Estimated by a model fitted to DFT

At the ML-r2SCAN+rVV10 level, the Pm-3m Ba3SnO(110)/Fd-3m LiGa(110) interface shows a work of separation (WoS) of 0.9 J/m^2. At the ML-r2SCAN+rVV10 level, the P2_12_12 Pd7Se4(010)/Fm-3m Al(100) interface shows a work of separation (WoS) of 3.1 J/m^2.